Estimated by a model fitted to DFT

Crystal; Theory; Remark; Work of separation [J/m²]
R-3m CuAlO2(01-12) on I-42m Cu2CdGeSe4(001); ML-predicted r2SCAN+rVV10; -; 0.59
Pnma LaRhO3(001) on Pnma NdScO3(001); ML-predicted r2SCAN+rVV10; -; 3.22
I-4 Cu2ZnGeTe4(001) with a Pnnm FeAs2(101) overlayer; ML-predicted r2SCAN+rVV10; -; 1.32
F-43m BeS(110) on Fd-3m Ge(111); ML-predicted r2SCAN+rVV10; -; 0.77
I4_1md NbAs(101) with a Pm-3m NiAl(110) overlayer; ML-predicted r2SCAN+rVV10; -; 2.61
P6_3/mmc V2AlC(0001) with a Cmcm Hf3AlN(010) overlayer; ML-predicted r2SCAN+rVV10; -; 4.36
Fm-3m Pt(110) on I4/mmm BaO2(001); ML-predicted r2SCAN+rVV10; this method failed a lab check: work of separation; 1.09
Fm-3m Rb2Te(111) with a Pnnm RuAs2(001) overlayer; ML-predicted r2SCAN+rVV10; -; 0.58
P6_3mc BeO(10-10) with a P6/mmm YB2(10-11) overlayer; ML-predicted r2SCAN+rVV10; this method failed a lab check: work of separation; 1.05
Cu(111) on C-ended Ti3AlC(111) (antiperovskite structure); ML-predicted r2SCAN+rVV10; this method has passed no lab check, and failed one on pairs that react; 3.35
Pm-3n V3Sb(111) with a Cmcm HfSi2(010) overlayer; ML-predicted r2SCAN+rVV10; -; 4.03
Pmmn RuB2(100) on P63/mmc BaAgP(10-12); ML-predicted r2SCAN+rVV10; this method failed a lab check: work of separation; 1.91